Properties predicted by machine learning for known or invented materials (not simulated directly)

## PbI2 (0001) (P63mc) [4H polytype]/TiAl3 (001) (I4/mmm) stack
ML-r²SCAN+rVV10 results
remark: this method failed a lab check
work of separation per unit area: 0.64 J/m²